compound; theory; remark; equilibrium contact angle [degrees]
Sn(100) on Y2Si2O7(111) (thortveitite structure); ML-r²SCAN+rVV10; this method failed a lab check; 100
NaCl(001)/Na(110) interface; ML-r²SCAN+rVV10; this method failed a lab check; 112
BiOCl(001)/Cu(001) interface; ML-r²SCAN+rVV10; this method failed a lab check; 139
CoSi(001)/Ca(001) interface; ML-r²SCAN+rVV10; this method failed a lab check; 0
LaInO₃(001)/Al(111) interface; ML-r²SCAN+rVV10; this method failed a lab check; 46
graphite-type C(0001)/Sn(100) interface; ML-r²SCAN+rVV10; this method failed a lab check; 110
LaAlO₃(112̄0)/AgMg(110) interface; ML-r²SCAN+rVV10; this method failed a lab check; 89
IrO₂(110)/Sn(100) interface; ML-r²SCAN+rVV10; this method failed a lab check; 0